ML estimates for real and hypothetical materials (not simulated directly)

ML-r2SCAN meta-GGA run on cubic RuBaRa2O6 [Fm-3m, no. 225] finished: interband ε2 (2 eV) = 2.1
ML-r²SCAN+rVV10 run on BiN2 [C2/m] finished: interband ε2 (2 eV) = 5.5
ML-r2SCAN meta-GGA run on tetragonal In2Cu6Pd [I4/mmm, no. 139] finished: interband ε2 (2 eV) = 5.4
ML-r2SCAN meta-GGA run on orthorhombic Ga2NiB3Pd [Imm2, no. 44] finished: interband ε2 (2 eV) = 19
ML-r2SCAN meta-GGA run on tetragonal InTi4 [I4/mmm, no. 139] finished: interband ε2 (2 eV) = 21
ML-r2SCAN meta-GGA run on orthorhombic Mg3Ni4 [Immm, no. 71] finished: interband ε2 (2 eV) = 14
ML-r2SCAN meta-GGA run on tetragonal Sn4Pt2Sr3 [P4212, no. 90] finished: interband ε2 (2 eV) = 18
ML-r2SCAN meta-GGA run on tetragonal Co3CrZr4 [P4/mmm, no. 123] finished: interband ε2 (2 eV) = 19
ML-r2SCAN meta-GGA run on orthorhombic AuErY [Pnma, no. 62] finished: interband ε2 (2 eV) = 17
ML-r2SCAN meta-GGA run on orthorhombic PdBeMo4 [Cmmm, no. 65] finished: interband ε2 (2 eV) = 34
ML-r2SCAN meta-GGA run on monoclinic Au5RhNpHf [P2/c, no. 13] finished: interband ε2 (2 eV) = 20
ML-r2SCAN meta-GGA run on Ni5SnP [P4/mmm] finished: interband ε2 (2 eV) = 18
ML-r2SCAN meta-GGA run on tetragonal Sn4CoMn [I422, no. 97] finished: interband ε2 (2 eV) = 32
ML-r2SCAN meta-GGA run on rhombohedral PdNi8Zr3 [R3m, no. 160] finished: interband ε2 (2 eV) = 25
ML-r2SCAN meta-GGA run on Pd2Pt [Cmcm] finished: interband ε2 (2 eV) = 19
ML-r2SCAN meta-GGA run on tetragonal La20Si12AgPd3 [P4/mmm, no. 123] finished: interband ε2 (2 eV) = 18
ML-r2SCAN meta-GGA run on cubic Ba8Cu2GeAu3 [I-43m, no. 217] finished: interband ε2 (2 eV) = 9
ML-r2SCAN meta-GGA run on ZnGaNi15Ag3 [Cmmm] finished: interband ε2 (2 eV) = 17
ML-r2SCAN meta-GGA run on trigonal AgNiCu2Zn2Ta2 [P3m1, no. 156] finished: interband ε2 (2 eV) = 20
ML-r2SCAN meta-GGA run on Y2Ni3InAl4 [P-4m2] finished: interband ε2 (2 eV) = 12
ML-r2SCAN meta-GGA run on orthorhombic Mo5IrTa4 [Amm2, no. 38] finished: interband ε2 (2 eV) = 28
ML-r2SCAN meta-GGA run on orthorhombic Ac4Ta2TiHf [Pmm2, no. 25] finished: interband ε2 (2 eV) = 23
ML-r2SCAN meta-GGA run on orthorhombic Au5PdSn2Cu4La3 [Pmma, no. 51] finished: interband ε2 (2 eV) = 14
ML-r2SCAN meta-GGA run on tetragonal Ga3AuSr [I4mm, no. 107] finished: interband ε2 (2 eV) = 17
ML-r²SCAN+rVV10 run on monoclinic Sc5Te5Se2 [C2/m, no. 12] finished: interband ε2 (2 eV) = 5.1
ML-r2SCAN meta-GGA run on hexagonal Hf3SiC2 [P63/mmc, no. 194] finished: interband ε2 (2 eV) = 22
ML-r2SCAN meta-GGA run on AgRhPdS3 [Cmcm] finished: interband ε2 (2 eV) = 15
ML-r2SCAN meta-GGA run on trigonal GaGe3Ir4Pt3Au [P-3m1, no. 164] finished: interband ε2 (2 eV) = 19
ML-r2SCAN meta-GGA run on triclinic V4Hf3Y3Ge3C5 [P-1, no. 2] finished: interband ε2 (2 eV) = 17
ML-r2SCAN meta-GGA run on monoclinic Ir4In2Cu3 [C2/m, no. 12] finished: interband ε2 (2 eV) = 23
ML-r2SCAN meta-GGA run on tetragonal BaGa2Cu4AsPt2 [P4mm, no. 99] finished: interband ε2 (2 eV) = 14
ML-r2SCAN meta-GGA run on CsNp4IrSe8 [Cmcm] finished: interband ε2 (2 eV) = 4.8